monoclinic Ag2ZnSiTe2S2 (space group C2, #5) was studied in ML-r²SCAN (remark: without LO-TO splitting), where its highest-frequency Γ mode without LO–TO splitting equals 463 cm^-1.
Within ML-r2SCANh, Pr2Zr2O7 (space group Fd-3m) (remark: without LO-TO splitting) is found to have a highest-frequency Γ mode without LO–TO splitting of 759 cm^-1.